Surrogate-model predictions

With ML-estimated r²SCAN+rVV10, we obtain for P-6m2 TaN(10-11) on R32 Ni3S2(01-12) a work of separation of 3.77 J/m².
Calculations on Fm-3m ScAs (100) deposited on Pm-3m HfRu (110) with ML-estimated r²SCAN+rVV10 yield a work of separation of 2.4 J/m².
With ML-estimated r²SCAN+rVV10, we obtain for P63/mmc Hf2S (10-12) deposited on Fm-3m HfC (100) a work of separation of 3.21 J/m².
Calculations on P4/mmm NbIr (110) deposited on P42/n Zr3Ge (100) with ML-estimated r²SCAN+rVV10 yield a work of separation of 4.49 J/m².
Calculations on Hf (0001)/Pt-terminated delafossite-structured PtCoO2 (0001) with ML-estimated r²SCAN+rVV10 (remark: this method has passed no lab check, and failed one on pairs that react) yield a work of separation of 7.19 J/m².
Calculations on Fd-3m MgCu2(100) on R-3c Cr2O3(10-11) with ML-estimated r²SCAN+rVV10 (remark: this method failed a lab check: work of separation) yield a work of separation of 2.84 J/m².
With ML-estimated r²SCAN+rVV10, we obtain for P63/mmc Co (0001) deposited on Fm-3m Yb (111) a work of separation of 2.81 J/m².
Calculations on Cmcm NiB(010) on I-43d Bi4Ge3O12(110) with ML-estimated r²SCAN+rVV10 (remark: this method failed a lab check: work of separation) yield a work of separation of 1.12 J/m².